1. nickel aluminum germanide (Ni6AlGe2) [Immm, orthorhombic]: ML-r2SCAN meta-GGA plasmonic quality −ε1/ε2 at 633 nm 0.5
2. Ba2Sr2VBi2SbO12 [P3, trigonal]: ML-r²SCAN shifted to the HSE06 gap with spin–orbit coupling refractive index at 589 nm 2.3
3. rubidium neodymium fluoride (Rb3NdF6) [C2/m, monoclinic]: ML-r²SCAN shifted to the HSE06 gap (remark: 4f levels left out) estimated onset above band gap 0.26 eV
4. N4NiAl [P4/mcc]: ML-r2SCAN meta-GGA interband ε2 (1 eV) 11
5. LiCu2P3O10 [P21/m, monoclinic], 300 K: ML-r²SCAN+U median speed (heat carriers) 2.9 km/s
6. gadolinium bismuth titanium oxide (GdBi7Ti6O24) [P1, triclinic]: ML-r²SCAN shifted to the HSE06 gap with spin–orbit coupling onset of direct absorption at 10 per μm 4.5 eV
7. CaZnF4 [I41/a]: ML-r2SCAN meta-GGA isochoric specific heat at 298 K 0.72 J/(g K)
8. potassium lead oxide (K4PbO3) [Pbca, orthorhombic]: ML-r²SCAN with spin–orbit coupling r2SCAN gap with the coupling 2.7 eV
9. Mg6InGe [P4/mmm]: ML-r2SCAN meta-GGA hydrostatic bulk modulus 48 GPa
10. Sr2Rh intermetallic [Pnnm, orthorhombic]: ML-r2SCAN meta-GGA resistivity times mean free path 29 ×10⁻¹⁶ Ω m²
11. yttrium iridium boride (Y2Ir9B6) [P6/mmm, hexagonal]: ML-r2SCAN meta-GGA permittivity at 633 nm (ε2) 14
12. β-anhydrous magnesium sulfate: ML-r2SCAN meta-GGA estimated least direct gap 6.8 eV
13. potassium thallium vanadium selenide (KTl2VSe4) [I-42m, tetragonal]: ML-r²SCAN+rVV10 formation energy with spin-orbit coupling -0.8 eV/atom
14. (010)-oriented bismuth orthoarsenate surface [P1, triclinic]: ML-r2SCAN meta-GGA estimated gap at face 3.5 eV
15. Sr9Cd4Ge4Te5As8 [C2/c, monoclinic]: ML-r²SCAN and r²SCAN+rVV10 reflectance below the gap 0.27
16. Ca7NiMo8O32 [P1]: ML-r²SCAN and HSE06 strongest infrared line's intensity 3670 km/mol